Within ML-r2SCAN, the (1-10) surface of AgMgCl5 (space group P-1) is found to have an E_vac − E_VBM of 7.8 eV. 62MgO·26.6La2O3·6.3TiO2·5.1SiO2 glass was studied in ML-r2SCAN (remark: a learned potential made the glass), where its predicted gap with tail states equals 3.7 eV. Within ML-r²SCAN+rVV10, Ge27Te4Se69 glass (remark: a learned potential made the glass) is found to have a density of 4.2 g/cm^3. Within ML-r2SCAN, Cu2Ca3 (11-2) (space group C2/m) is found to have a vacuum work function of 2.9 eV. Within ML-HSE06, a vanadium substitutional on Hf in YHf2O5Cl (space group P21/c) (remark: further charges may be stable) is found to have a transition level ε(+/0) measured from the VBM of 1.7 eV. Within ML-r²SCAN+rVV10, Ta0.68La0.25B0.07O0.557N1.082 glass (remark: a learned potential made the glass) is found to have a density of 8.2 g/cm^3. Within ML-r²SCAN+rVV10 with HSE06 band edges, monolayer GaTe on Ni(111) (remark: this method failed a lab check) is found to have an n-SBH of 0.7 eV. Within ML-r²SCAN+rVV10, TbCdAgGe15Te15S3 (space group Cm) is found to have a formation energy of -0.2 eV atom⁻¹. W47Fe7B46 glass was studied in ML-r2SCAN (remark: a learned potential made the glass), where its energy of formation equals 0.0 eV atom⁻¹. Within ML-HSE06, amorphous As24Sb12Ge7S44Te13 (remark: a learned potential made the glass) is found to have a predicted energy gap excluding band tails of 2.1 eV. Within ML-r²SCAN+rVV10 with HSE06 band edges, a CaPdF6(01-12)/ZnIn2Te4(001) junction, fit 2 is found to have a valence band offset of CaPdF6 with respect to ZnIn2Te4 of -3.6 eV. Ce(001) on top of VSi-terminated V3Si(001) was studied in ML-r²SCAN+rVV10 (remark: this method failed a lab check), where its work of separation equals 3.2 J m⁻². Within ML-r2SCAN, TaPd (111) (space group Cmmm) is found to have a vacuum work function of 4.6 eV. Vac_{O}× in LiTi4V15O29 (space group P3m1) (at the O-rich extreme) was studied in ML-r²SCAN+U, where its formation enthalpy equals 5.5 eV. Yb2Ta9Nb4O12 (space group P4/mmm) was studied in ML-PBEsol, where its predicted bandgap equals 0.0 eV. Within ML-r²SCAN, quasi-harmonic to first order, Ba6RhIr (space group C2/m) is found to have a direction-averaged linear expansion coefficient α_L(300 K) computed with the r2SCAN functional of 16 10⁻⁶/K. HoHfB4 (space group P6/mmm) was studied in ML-r2SCAN, where its average linear thermal expansion coefficient at 300 K equals 6 10⁻⁶/K. Within ML-HSE06+SOC, Zn0.8125Cd0.0625Mg0.125Te/In0.125Ga0.875Sb on GaAs0.0625Sb0.9375(001) (remark: this method failed a lab check) is found to have a valence band offset of Zn0.8125Cd0.0625Mg0.125Te with respect to In0.125Ga0.875Sb of -0.8 eV. the ZrZn/InAs(100) metal-semiconductor junction was studied in ML-r²SCAN with HSE06 band edges (remark: this method failed a lab check), where its n-SBH equals -0.4 eV. the β-In0.5Al1.5O3/β-Ga0.5Al1.5O3 interface on a (010) β-Al0.5Ga1.5O3 substrate was studied in an ML model of a dielectric-dependent hybrid+SOC (remark: this method failed a lab check), where its conduction band offset of β-Al1.5Ga0.5O3 with respect to β-Al1.5In0.5O3 equals 0.7 eV. Within ML-r²SCAN+U on a learned potential's paths, In migration by the vacancy mechanism in FeInCr2O8 (space group P-1) (charge: 2, path: the easiest) is found to have a diffusion barrier of 1.9 eV. Within an ML model of the study of adsorption in HSE06 (starting from r²SCAN's structures), CaGa2(SeO3)4 (01-1) (space group P-1) is found to have a HSE06 adsorption energy of N of 2.9 eV. an In(110) contact to SiC2N4(111) was studied in ML-r²SCAN+rVV10 with HSE06 band edges (remark: this method failed a lab check), where its n-SBH equals 2.9 eV. a SiGe(110)/BaNiO3(10-10) junction was studied in ML-r²SCAN+rVV10 with HSE06 band edges, where its valence band offset of SiGe with respect to BaNiO3 equals 2.2 eV. Within ML-r²SCAN+U, AlTe2O5 (space group Pbcn) is found to have a formation energy of -1.8 eV atom⁻¹. Within ML-r²SCAN+rVV10 with HSE06 band edges, Im-3m Fe(110) on P-3m1 MgO2H2(0001) (remark: this method failed a lab check) is found to have an n-SBH of 4.8 eV. Within an ML model of a dielectric-dependent hybrid+SOC, CaHf0.25Sn0.75O3/AgTaO3 on Sr0.5Pb0.5ZrO3(001) (remark: this method failed a lab check) is found to have a conduction band offset of AgTaO3 with respect to CaHf0.25Sn0.75O3 of -0.8 eV. Within ML-r2SCAN, Ac2Rh4GaSn3 (space group P-4m2) is found to have a shear modulus μ of 25 GPa. RhSi (0001) (space group P63/mmc) was studied in ML-RPBE, where its CO adsorption energy (RPBE) equals -1.0 eV. As8Te37S55 glass was studied in an ML model of a learned potential, where its density equals 3.9 g/cm^3. Within ML-r2SCAN, GaZrNbO6 (space group I-4) is found to have an electron effective mass of 1.8 m0. Within ML-r²SCAN+rVV10 with HSE06 band edges, a WC(10-10) contact to cubic GaN(100) (remark: this method failed a lab check) is found to have an n-SBH of 0.9 eV.